Estimates, from a fitted model

Columns: ML-estimated Vickers hardness [GPa]; ML-estimated Debye temperature Θ_D [K]; ML-estimated formation enthalpy [eV per atom]
Co3N2: 8.3 442 0.00
EuSmCuTe3 (Pnma): 1.66 179 -1.37
DyCo3C3: 9.6 479 -0.20
Na2Sb2Te2S3: 0.70 179 -0.60